{"compound": "ZnTa6Ga", "space_group": "No. 38", "method": "ML-r2SCAN", "Poisson's ratio ν": 0.345}
{"compound": "Sr2Cu3O5", "space_group": "No. 65", "method": "ML-r2SCAN", "Poisson's ratio ν": 0.283}
{"compound": "ZrNb2Ge2", "space_group": "No. 139", "method": "ML-r2SCAN", "Poisson's ratio ν": 0.329}
{"compound": "LiYC13", "space_group": "No. 99", "method": "ML-r²SCAN+rVV10", "Poisson's ratio ν": 0.215}
{"compound": "tantalum dioxyfluoride", "space_group": "No. 74", "method": "ML-r2SCAN", "Poisson's ratio ν": 0.276}
{"compound": "C14H8ClMgN5O4", "space_group": "Cc", "method": "ML-r²SCAN+rVV10", "Poisson's ratio ν": 0.340}
{"compound": "Pd3Si", "space_group": "No. 182", "method": "ML-r2SCAN", "Poisson's ratio ν": 0.391}
{"compound": "Ca6In7Ge5", "space_group": "No. 156", "method": "ML-r2SCAN", "Poisson's ratio ν": 0.251}
{"compound": "TlLuAs2", "space_group": "No. 166", "method": "ML-r2SCAN", "Poisson's ratio ν": 0.269}
{"compound": "BaMnSnAs2", "space_group": "No. 119", "method": "ML-r2SCAN", "Poisson's ratio ν": 0.301}
{"compound": "Sr3Ca2", "space_group": "No. 139", "method": "ML-r2SCAN", "Poisson's ratio ν": 0.290}
{"compound": "UNiSi2", "space_group": "No. 63", "method": "ML-r2SCAN", "Poisson's ratio ν": 0.244}